- amorphous Ag57Zn43 oxide: ML-r2SCAN+rVV10 (remark: a learned potential made the glass) E_form -0.90 eV per atom
- melt-quenched amorphous C0.94H0.06 (mass density 3.389 g cm⁻³): ML-r2SCAN+rVV10 (remark: a learned potential made the glass) E_form 0.56 eV per atom
- a-Co60Si19Zn21: ML-r²SCAN (remark: a learned potential made the glass) E_form -0.05 eV per atom
- amorphous Mg81Ni14B5 oxynitride with 16% N: ML-r2SCAN+rVV10 (remark: a learned potential made the glass) E_form -2.31 eV per atom
- melt-quenched amorphous Si0.56B0.27Al0.17O1.78: ML-r2SCAN+rVV10 (remark: a learned potential made the glass) E_form -2.87 eV per atom
- melt-quenched amorphous Zr0.5Ti0.31Si0.15Hf0.04O2: ML-r2SCAN+rVV10 (remark: a learned potential made the glass) E_form -3.44 eV per atom
- melt-quenched amorphous Ge69S16Te15: ML-r2SCAN+rVV10 (remark: a learned potential made the glass) E_form 0.07 eV per atom
- melt-quenched amorphous In0.7Si0.22Zn0.08O1.57: ML-r2SCAN+rVV10 (remark: a learned potential made the glass) E_form -2.06 eV per atom